formula, space group, functional, static dielectric constant
UIn6O12, R-3, ML-r2SCANh, 19
C9H6CoN6O2, C2/m, ML-r2SCAN meta-GGA, 4.3
Rh2Cr4TlCsO16, P-3, ML-r2SCAN and HSE06, 9
potassium ditelluride (K2Te2), Pbam, ML-HSEsol, 9
WVCrO6, P-42_1m, ML-HSE06 hybrid DFT, 30
Na2BrF·H2O, P21, ML-r2SCAN and r2SCAN+rVV10, 5.6
KCdCO3F, P-6c2, ML-r2SCAN meta-GGA, 7
Si2Se3, P-3, ML-r2SCAN and r2SCAN+rVV10, 7
CaLiCsI3Br, Pnma, ML-r2SCAN meta-GGA, 7
Ti2PoO6, C2, ML-r2SCAN meta-GGA, 66
AlCd2KO4, I-42m, ML-r2SCAN meta-GGA, 9
Tl2GdTb2RbTe8, Cc, ML-r2SCAN+rVV10 and PBEsol, 20
Ga2BeTe3Se, P1, ML-r2SCAN and r2SCAN+rVV10, 11
lanthanum chromite (LaCrO3), R-3c, ML-r2SCAN+U and HSE06, 26
tantalum pentoxide (Ta2O5), C2/m, ML-r2SCAN0, 23
AlFe2Li5F12, P-1, "ML-r2SCAN+U, with HSE06's ε∞", 8